B2 TmTl(100) on a scheelite HfGeO4(001) substrate by ML-r2SCAN+rVV10 -> minimum distance across the interface d_min 2.1 Å
Sr6Zn5Ga14Sn7Pt14 in C2/c by ML-DFT (r2SCAN) -> cohesive energy per atom with spin-orbit coupling (SOC) 4.0 eV/atom